| Formula | Symmetry | Functional | Remark | Estimated volumetric deformation potential of the energy gap [eV] |
|---|---|---|---|---|
| Ba2 Bi1 Mn1 O6 | #2 | ML-r²SCAN | - | 2.96 |
| Cr1 O5 S2 | #15 | ML-r²SCAN+rVV10 | - | 1.16 |
| C$_3$H$_5$N$_4$NaO$_6$ | #14 | ML-r²SCAN+rVV10 | - | 1.16 |
| ordered Ba$_{2.5}$Ca$_{2.5}$CuO$_6$ | #11 | ML-r²SCAN | - | 0.11 |
| Al1 Cs2 Lu3 Mg2 Nb2 O14 | #2 | ML-r²SCAN | - | -0.64 |
| F3 H6 N1 O1 Si9 Te1 | #4 | ML-r²SCAN+rVV10 | - | 1.56 |
| H1 Nd1 O5 W1 | #14 | ML-r²SCAN | 4f levels left out | 0.58 |
| barium orthotitanate | #55 | ML-r²SCAN | - | -0.67 |
| Mn1 O7 P2 Pd1 | #5 | ML-r²SCAN+U | - | 1.06 |
| F6 Rb3 Y1 | #14 | ML-r²SCAN | - | -3.71 |
| Na$_4$Ga$_3$Ge$_3$O$_{12}$Cl sodalite | - | ML-r²SCAN | - | -3.42 |
| K2CuO2 | Immm | ML-r²SCAN | - | -0.28 |
| Bi2MgCrO6 | P1 | ML-r²SCAN+U | - | 2.02 |
| Au1 Ba1 La1 S1 Te2 | #63 | ML-r²SCAN+rVV10 | - | 2.09 |
| F9 Fe2 K3 | #194 | ML-r²SCAN+U | - | 0.55 |
| gadolinium titanium tantalate | #33 | ML-r²SCAN | - | -2.04 |
| CoP2O7 | P21 | ML-r²SCAN+U | - | -0.51 |
| Sb2O(SO4)(SeO3) | P-1 | ML-r²SCAN | - | 0.95 |
| Cr2 Cu1 F15 Sc3 | #160 | ML-r²SCAN+U | - | 0.17 |
| In3 S2 Se2 | #8 | ML-r²SCAN+rVV10 | - | 1.64 |
| SrSiS3 | Pnma | ML-r²SCAN | - | 1.22 |
| Ga2 Mg1 Te4 | #66 | ML-r²SCAN+rVV10 | - | 1.85 |
| Mn2 O5 S8 Sr10 | #41 | ML-r²SCAN+rVV10 | - | -0.06 |
| Au2 B12 H10 N4 Pb1 | #2 | ML-r²SCAN+rVV10 | - | 2.42 |